A fitted model's guesses for known or invented materials.

formula  space group  case  theory  remark  result
AlBiGe6  R-3  -  ML-r2SCAN+U  -  estimated slope of Eg versus the natural logarithm of volume -3.57 eV
RuSi2  Pnnm  Ru-site vacancy, growth conditions most conducive to defect formation  ML-r2SCAN with HSE06 band edges  further charges may be stable  energy of formation for net charge +2 with the electron chemical potential at the VBM 2.09 eV
MnCuZnP2  P21  -  ML-DFT (r2SCAN)  -  product of resistivity and mean free path 37.6 ×10⁻¹⁶ Ω m²
MgLi5SbSe2  Imm2  at 300 kelvin  ML-r2SCAN+rVV10  -  thermal diffusivity due to phonons 1.15 mm²/s
ReNa5N4  Pmmn  at 300 kelvin  ML-DFT (r2SCAN)  -  phonon thermal conductivity parallel to c 2.89 W m⁻¹ K⁻¹
Pb2Bi2CdSr3O10  P2_1  -  ML-hybrid DFT (HSE06)  -  estimated lowest direct bandgap 2.37 eV
CaGe5Se6  C2/m  -  ML-r2SCAN + SOC  -  valence-band spin-splitting constant 0.0000 eV Å
ZnSeO4 (zinc selenate)  P2_1/c  -  ML-DFT (r2SCAN)  -  zero-point energy (ZPE) 71.9 meV per atom
Cr21Lu2B6  Fm-3m  -  ML-DFT (r2SCAN)  -  F_vib(298 K) 20 meV per atom
IrV3Nb2  P6_3/mmc  -  ML-DFT (r2SCAN)  -  elastic stiffness constant C12 166 GPa
ZnNiZr  P6_3/mmc  -  ML-DFT (r2SCAN)  -  ε2 at 633 nm 26.0
Cs2CuCl4 (cesium tetrachlorocuprate)  P4_2/mnm  -  ML-r2SCAN+U  -  energy change from FM to the most stable non-FM ordering -1 meV per magnetic atom
Y2TaFe2Ge3Pd3  P-42_1m  -  ML-DFT-PBEsol  -  energy change from FM to the most stable non-FM ordering -13 meV per magnetic atom
MnMg2SbO4  P-3m1  -  ML-r2SCAN+U  -  ε2^inter(1.25 eV) 2.33
InPd3Mg4  P4/mmm  -  ML-DFT (r2SCAN)  -  shear-wave speed cs 2.17 km/s
PMgAgAu2  I-4m2  -  ML-DFT (r2SCAN)  -  bulk modulus (K) 95 GPa